compound; method; remark; static dielectric constant
amorphous Si59Ge12Se29; ML-r2SCAN meta-GGA; a learned potential made the glass; 12.2
amorphous Al13Se87; ML-r2SCAN meta-GGA; a learned potential made the glass; 8.8
amorphous Hf83Ta13Al4 oxide; ML-r2SCAN meta-GGA; a learned potential made the glass; 19.0
amorphous 38.1Nb2O5-31.4La2O3-30.5TiO2 (mol%); ML-r2SCAN meta-GGA; a learned potential made the glass; 23.8
amorphous Hf0.75W0.13Al0.12O0.828N0.828; ML-r2SCAN meta-GGA; a learned potential made the glass; 22.7
amorphous Zr0.8Lu0.11Ti0.09O0.952N0.662; ML-r2SCAN meta-GGA; a learned potential made the glass; 27.8
amorphous 21.2In2O3-40ZnO-38.8SiO2 (mol%); ML-r2SCAN meta-GGA; a learned potential made the glass; 10.7
amorphous Fe49Ti42Zr9 oxide; ML-r2SCAN meta-GGA; a learned potential made the glass; 22.7